Machine-learning estimates for known or invented materials (not simulated directly):

Ta3TeI3Cl4 in #156 was studied in ML-DD-r2SCANH with spin-orbit coupling, where its predicted energy gap equals 1.68 eV. amorphous Nb39Sc23Ti22Ta16 oxide was studied in ML-r2SCAN+rVV10 (remark: a learned potential made the glass), where its Young's modulus equals 98 GPa. the Ni-Pd-Cu compound Ni2Pd9Cu in #123 was studied in ML-r2SCAN meta-GGA, where its bulk modulus B0 equals 182 GPa. Within ML-r2SCAN+rVV10, LiYUSe4 (lithium yttrium uranium selenide) in #74 is found to have a shear modulus of 17.9 GPa. amorphous La0.65B0.29Hf0.06O1.53 was studied in ML-r2SCAN with HSE06's shift (remark: a learned potential made the glass; this method failed a lab check), where its predicted band gap energy by the Tauc method equals 5.50 eV. the TiSb/GaP (110) interface was studied in ML-r2SCAN meta-GGA, where its interfacial energy equals 0.57 J/m^2. Within ML-r2SCAN meta-GGA, the Ba-Cu-Ru compound Ba2CuRu3 in #191 is found to have a shear modulus of 24.9 GPa. The (11-23) surface plane of zinc zirconate in #160 was studied in ML-r2SCAN+U+rVV10, where its IP equals 6.30 eV.